ML-r2SCAN meta-GGA predicts that orthorhombic Sr3Ti2Te2 (space group Immm) has a T_D derived from the average phonon frequency of 227 K.
ML-r2SCAN meta-GGA gives triclinic YTa6BiO18 (space group P-1) a T_D derived from the average phonon frequency of 693 K.
ML-r²SCAN+U gives monoclinic Fe6Co3Bi3O20 (space group Cm) a T_D derived from the average phonon frequency of 688 K.
ML-r²SCAN+U gives cubic Zn6MnO8 (space group Fm-3m) a T_D derived from the average phonon frequency of 611 K.
ML-r2SCAN meta-GGA predicts that tetragonal YMgAu2 (space group I-42m) has a T_D derived from the average phonon frequency of 222 K.
ML-r2SCAN meta-GGA predicts that triclinic SrCa(SiO3)2 (space group P-1) has a T_D derived from the average phonon frequency of 854 K.
ML-r2SCAN meta-GGA gives rhombohedral Ba6SnP4O18 (space group R-3m) a T_D derived from the average phonon frequency of 777 K.
ML-r2SCAN meta-GGA predicts that rhombohedral Ca2MgMoO6 (space group R3) has a T_D derived from the average phonon frequency of 685 K.
ML-r2SCAN meta-GGA gives triclinic rubidium ditungstate (Rb2W2O7) (space group P-1) a T_D derived from the average phonon frequency of 657 K.
ML-r²SCAN+U gives monoclinic BaSr2Y2Cu2PtO10 (space group C2/m) a T_D derived from the average phonon frequency of 571 K.
ML-r2SCAN meta-GGA predicts that triclinic YLiZnAs2 (space group P-1) has a T_D derived from the average phonon frequency of 345 K.
ML-r²SCAN+U gives orthorhombic MnPSbO6 (space group Pbcn) a T_D derived from the average phonon frequency of 876 K.
ML-r2SCAN meta-GGA predicts that monoclinic Ce3PS2O12 (space group P21/c) has a T_D derived from the average phonon frequency of 881 K.
ML-r2SCAN meta-GGA predicts that orthorhombic CaKVO4 (space group Pnma) has a T_D derived from the average phonon frequency of 664 K.
ML-r²SCAN+U predicts that CdTaAs2O6 (space group P1) has a T_D derived from the average phonon frequency of 630 K.
ML-r²SCAN+U predicts that rhombohedral CrCo3(PO4)(SO4)(OH)6 (space group R3m) has a T_D derived from the average phonon frequency of 1437 K.
ML-r²SCAN+U predicts that perovskite sodium trifluoromanganate has a T_D derived from the average phonon frequency of 432 K.
ML-r2SCAN meta-GGA gives orthorhombic Zn2BeO3 (space group Imm2) a T_D derived from the average phonon frequency of 781 K.
ML-r2SCAN meta-GGA gives V3Cu (space group Cmcm) a T_D derived from the average phonon frequency of 393 K.
ML-r²SCAN+rVV10 gives orthorhombic Cs2As3 (space group Fmmm) a T_D derived from the average phonon frequency of 197 K.
ML-r²SCAN+rVV10 predicts that monoclinic AgLiTe (space group P2/m) has a T_D derived from the average phonon frequency of 275 K.
ML-r2SCAN meta-GGA gives monoclinic LaLiBi2 (space group P21/c) a T_D derived from the average phonon frequency of 233 K.
ML-r2SCAN meta-GGA gives monoclinic Y6PtSi2S14 (space group C2) a T_D derived from the average phonon frequency of 439 K.
ML-r2SCAN meta-GGA predicts that rhombohedral CoPO3 (space group R-3) has a T_D derived from the average phonon frequency of 909 K.
ML-r²SCAN+U predicts that PuZr2MnGe2O12 (space group Cmc21) has a T_D derived from the average phonon frequency of 729 K.
ML-r²SCAN+rVV10 predicts that orthorhombic Ta2Tl2S7 (space group Imm2) has a T_D derived from the average phonon frequency of 382 K.
ML-r2SCAN meta-GGA predicts that monoclinic ferric niobate (FeNbO4) (space group C2/m) has a T_D derived from the average phonon frequency of 719 K.
ML-r2SCAN meta-GGA gives Sr5Ga2N4 (space group Cmce) a T_D derived from the average phonon frequency of 417 K.
ML-r2SCAN meta-GGA predicts that Mo6Co7 mu phase has a T_D derived from the average phonon frequency of 357 K.
ML-r²SCAN+U gives orthorhombic MgNi6Mo6S3O16 (space group Immm) a T_D derived from the average phonon frequency of 691 K.
ML-r2SCAN meta-GGA gives orthorhombic Mn3B3Pd7Rh7 (space group Imm2) a T_D derived from the average phonon frequency of 391 K.
ML-r2SCAN meta-GGA predicts that monoclinic AgHfSbO5 (space group C2/c) has a T_D derived from the average phonon frequency of 647 K.